Values estimated by a neural network for possibly hypothetical materials (not simulated directly)

We ran ML-r2SCAN+rVV10 on Ge28H26N4O8 (P-1) and found that its estimated band gap Eg is 1.10 eV.
We ran ML-DFT-r2SCAN on Co12 Cr1 Mn3 (P4/mmm, No. 123) and found that its estimated band gap Eg is 0.00 eV.
We ran ML-DFT-r2SCAN on Ge1 Ni2 Ti3 (P4/mmm, No. 123) and found that its estimated band gap Eg is 0.00 eV.
We ran ML-DFT-r2SCAN on B90 Cr1 V44 (C2/m, No. 12) and found that its estimated band gap Eg is 0.00 eV.
When Ca1 F6 Sn1 V1 (P1, No. 1) is calculated with ML-r2SCAN+U, the estimated band gap Eg is 2.06 eV.
We ran ML-DFT-r2SCAN on C2 K1 O6 Sc1 (P-3m1, No. 164) and found that its estimated band gap Eg is 3.89 eV.
We ran ML-r2SCAN+rVV10 on Cl1 Co1 Te1 (C2/m, No. 12) and found that its estimated band gap Eg is 0.91 eV.
We ran ML-DFT-r2SCAN on Ti3Ga (Fm-3m) and found that its estimated band gap Eg is 0.00 eV.